Compound  Space group  Case  Functional  Remark  Result
thallium gallium titanium oxide (Tl9GaTi3O12)  Pm  (013) surface plane  ML-r²SCAN  -  surface energy σ 0.26 J/m2
Hf2Rh4Sn3  Cmce  -  ML-r²SCAN  -  estimated E_g 0.00 eV
AgIn2Ga  P-1  -  ML-r²SCAN  -  estimated E_g 0.00 eV
Im-3m Mo(111)/Pmc2_1 AlGaN2(100) [wurtzite (11-20)] interface  -  -  ML-r2SCAN+rVV10 with HSE06 band edges  this method failed a lab check  electron Schottky barrier 1.83 eV
La3Cu2AuIn3  P-62m  -  ML-r²SCAN  -  heat of formation -0.58 eV/atom
niobium telluride (Nb2Te5)  P2/m  -  ML-HSE  -  estimated E_g 0.00 eV
LaMgCuHf intermetallic  F-43m  -  ML-r²SCAN  -  estimated E_g 0.00 eV
calcium vanadium oxide (Ca3VO6)  Cmc2_1  -  ML-r²SCAN  -  m_h 4.6 m_0
amorphous Pd69Sb12Si19  -  -  ML-r2SCAN+D3  a learned potential made the glass  energy of formation -1.58 eV/atom
Ni2SnAs12  P1  -  ML-r2SCAN+rVV10  -  heat of formation -0.08 eV/atom
interface of ZnxCd1−xSe (x = 0.375) with Zn0.1875Mg0.8125S0.625Te0.375 on GaSb(110)  -  -  ML-HSE06+SOC  this method failed a lab check  valence-band edge of Zn0.375Cd0.625Se above that of Zn0.1875Mg0.8125S0.625Te0.375 -0.03 eV
calcium scandium telluride (CaSc2Te4)  Pnma  (100) surface plane  ML-r²SCAN  -  ionization potential 4.83 eV
AuGaSSe  Cc  neutral gold vacancy (VAu), Au-rich chemical potentials  ML-r²SCAN  -  energy of formation 0.79 eV
technetium oxide (TcO2)  P4_2/mnm  -  ML-r2SCAN+U+rVV10  -  heat of formation -1.70 eV/atom
IrSbSe  P-1  neutral selenium vacancy (VSe), Se-rich chemical potentials  ML-r2SCAN+rVV10  -  energy of formation 3.82 eV
cobalt titanium selenide (CoTi2Se4)  C2/m  -  ML-r²SCAN  -  estimated E_g 0.00 eV
protactinium selenide (Pa2Se3)  Pnma  -  ML-r²SCAN  -  plasma frequency 0.89 eV
interface of β-AlGaO3 with β-AlxIn1−xGaO3 (x = 0.5) on β-Al0.75In0.25GaO3(001)  -  -  an ML model of a dielectric-dependent hybrid+SOC  this method failed a lab check  valence-band edge of β-AlGaO3 above that of β-Al0.5In0.5GaO3 -0.35 eV
interface of InxGa1−xAs (x = 0.6875) with In0.25Ga0.75As0.75Sb0.25 on GaP0.25Sb0.75(001)  -  -  ML-HSE06+SOC  this method failed a lab check  valence-band edge of In0.6875Ga0.3125As above that of In0.25Ga0.75As0.75Sb0.25 -0.26 eV
strontium aluminum silicide (SrAl2Si4)  Cmc2_1  (110) surface plane  ML-r²SCAN  -  surface energy σ 0.84 J/m2
yttrium aluminum oxide (Y3AlO6)  Cmc2_1  oxygen vacancy (VO)  ML-DD-RSH-CAM  further charges may be stable  (0/-) level relative to the valence band maximum 6.73 eV
BaNi4Au8 intermetallic  I4/mmm  -  ML-r²SCAN  -  estimated E_g 0.00 eV
Ca10Hf3O12Se8Sn2  P-62m  (10-10) surface plane  ML-r²SCAN  -  surface energy σ 0.77 J/m2
Al3Cu3Li12Mg4Zr2  Pmmm  -  ML-r²SCAN  -  electrical resistivity at 300 K 29.7 uOhm cm